Surrogate-model predictions

Formula & Theory & Remark & Work of interfacial separation [J/m2] \\
\hline
cubic GaAs(100) with a WC-type ZrTe(11-20) overlayer & ML-predicted r2SCAN+rVV10 & this method failed a lab check: work of separation & 1.35 \\